Approximate values: calculated results with some random noise added.

In this work, the metastable charge-state transition level (+6/+5) under the CBM for a H interstitial complexed with a C dopant on an O site in bixbyite In2O3 (remark: the host may rearrange around C_O–H_i(+5); C_O–H_i(+5) may not be converged) at the approximate HSE06 level is 2.1 eV.
Applied to interstitial O in orthorhombic HfO2 (#29), approximate HSE06 gives the metastable charge-state transition level (+1/0) under the CBM as about 5.45 eV.
For a Mg dopant on a Hf site complexed with a C dopant on an O site in baddeleyite-type HfO2 (remark: the host may rearrange around C_O–Mg_Hf(+4); C_O–Mg_Hf(+4) may not be converged), the metastable charge-state transition level (+4/+3) under the CBM expected from approximate HSE06 is 2.3 eV.
The value we adopt for the approximate HSE06 metastable charge-state transition level (-1/-2) under the CBM of an arsenic–aluminum divacancy in zincblende AlAs (#216) is 1.16 eV.
Checked the approximate HSE06 metastable charge-state transition level (+3/+2) under the CBM for a vacancy on the O sublattice complexed with a Ti dopant on a Ga site in β-Ga2O3 and got about 1.60 eV.
